Neural-network predictions for real and hypothetical materials (not first-principles results):

1. Sc$_6$Cr$_6$Ga$_{16}$Sn (space group Fm$\bar{3}$m): ML-r2SCAN incompressibility 88 GPa
2. K$_2$CdSnCl$_6$ (space group R3): ML-r2SCAN+rVV10 incompressibility 24.5 GPa
3. SnLu$_5$Te$_6$ (space group C2/m): ML-r2SCAN+rVV10 incompressibility 57 GPa
4. ScAl$_2$MoO$_6$ (space group P$\bar{3}$m1): ML-r2SCAN+U incompressibility 212 GPa
5. Zn$_2$Nb$_2$Se$_5$ (space group P3): ML-r2SCAN+rVV10 incompressibility 55 GPa
6. Ti10GaNi7Sb6P3 (space group I4/mmm): ML-r2SCAN incompressibility 136 GPa
7. NaCr$_5$S$_8$ (space group Cm): ML-r2SCAN incompressibility 61 GPa
8. Y$_5$Ga$_2$Si$_2$ (space group Cmce): ML-r2SCAN incompressibility 69 GPa